Values estimated by a neural network for real and hypothetical materials.

| compound | symmetry | method | predicted band gap [eV] |
|---|---|---|---|
| Cs₃Tl₄Si₄AgS₁₂ | P-1, triclinic | ML-r2SCAN+rVV10 | 2.60 |
| K₆CaBiAs₃O₁₀ | P-1, triclinic | ML-r2SCAN+rVV10 | 3.27 |